Machine-learning estimates, not calculations

Within surrogate r2SCAN+rVV10, Pnma SnSe(100) on I-42d AgInTe2(110) is found to have a separation work of 0.27 J m⁻².
Within surrogate r2SCAN+rVV10, V₆Si₅(010) on YMg(100) is found to have a separation work of 3.11 J m⁻².
Fm-3m MgSe(100) on P4/nmm BaZrN2(001) was studied in surrogate r2SCAN+rVV10, where its separation work equals 0.62 J m⁻².
TbAs(100) on AuSn₄(010) was studied in surrogate r2SCAN+rVV10, where its separation work equals 0.81 J m⁻².
Pnma Sb2S3(100) on P-62m CaP(10-10) was studied in surrogate r2SCAN+rVV10, where its separation work equals 0.85 J m⁻².
Li(100) on CoGe(110) was studied in surrogate r2SCAN+rVV10, where its separation work equals 2.25 J m⁻².
SrHCl(001) on LiNbO₂(0001) was studied in surrogate r2SCAN+rVV10, where its separation work equals 0.26 J m⁻².
Pm-3m Mg3NF3(100) on I-42d CdSnAs2(100) was studied in surrogate r2SCAN+rVV10, where its separation work equals 0.47 J m⁻².
Within surrogate r2SCAN+rVV10, Ir(001)/PtCoO₂(112̄0) (delafossite structure) (remark: this method has passed no lab check, and failed one on pairs that react) is found to have an ideal work of separation (W_sep) of 3.06 J m⁻².
Within surrogate r2SCAN+rVV10, WC(101̄0) on SrAl₄O₇(100) (remark: this method failed a lab check: work of separation) is found to have a separation work of 0.7 J m⁻².
Within surrogate r2SCAN+rVV10, I4/mcm Co2B(211) on Im-3m K(100) is found to have a separation work of 1.39 J m⁻².
Co(0001)/HfO₂(100) (polar orthorhombic hafnia structure) was studied in surrogate r2SCAN+rVV10 (remark: this method failed a lab check: a work of adhesion's change between two substrates), where its ideal work of separation (W_sep) equals 1.44 J m⁻².
Within surrogate r2SCAN+rVV10, BeS(100) on NiTiO₃(101̄1) is found to have a separation work of 1.68 J m⁻².
ZrTe(101̄1) on Ni(100) was studied in surrogate r2SCAN+rVV10, where its separation work equals 3.5 J m⁻².
Ti₂AlC(0001) on ScAs(100) was studied in surrogate r2SCAN+rVV10, where its separation work equals 3.17 J m⁻².
Within surrogate r2SCAN+rVV10, PdSi(011) on YB₄(100) is found to have a separation work of 2.56 J m⁻².